Estimated by a model fitted to DFT

| Compound | Symmetry | Case | Functional | Remark | 0/-1 ionization level above the VBM [eV] |
|---|---|---|---|---|---|
| HfO2 | Pca21 | 1NN complex of the Sr-on-Hf substitution with a single Fe interstitial | estimated HSE06 | shallow levels aren't counted | 3.07 |